Estimated by a model fitted to DFT

{"formula": "bixbyite Sc2O3", "case": "-1 state of B_i", "xc": "ML-predicted r2SCAN", "diffusion barrier [eV]": 1.88}
{"formula": "MgO", "sg": "Fm-3m", "case": "Ga substituting for O paired with N in place of one O atom", "xc": "estimated HSE06", "binding energy (positive if they attract) (Ga_O(0) + N_O(-1) → Ga_O–N_O(-1)) [eV]": 0.62}
{"formula": "HfSiO4", "sg": "I41/amd", "case": "single Ni interstitial and Ti occupying one Hf site on neighbouring sites", "xc": "ML-HSE06", "remark": "shallow levels aren't counted", "transition level above valence band (+1/0) [eV]": 3.15}
{"formula": "rock-salt TiN", "case": "Co_N bound to a nearest-neighbour N vacancy", "xc": "ML-estimated r2SCAN", "energy barrier for diffusion (excluding formation) [eV]": 3.54}
{"formula": "bixbyite In2O3", "sg": "Ia-3", "case": "complex of the Si-on-In substitution and S substituting for O at nearest-neighbour separation", "xc": "surrogate HSE06", "E_B (neutral) [eV]": 0.58}
{"formula": "h-BN", "sg": "P63/mmc", "case": "Co_i defect and a single O interstitial on neighbouring sites", "xc": "ML-HSE06", "fixed-charge binding energy (q = 0) [eV]": 2.93}
{"formula": "wurtzite GaN", "sg": "P63mc", "case": "complex of the N vacancy and a Li atom at an interstitial site", "xc": "ML-estimated HSE06", "complex binding energy for total charge 0 [eV]": 1.29}
{"formula": "4H-SiC", "sg": "P63mc", "case": "titanium replacing a silicon atom beside indium on the carbon site", "xc": "ML-estimated HSE06", "remark": "shallow levels aren't counted", "0/-1 thermodynamic level below the CBM [eV]": 1.43}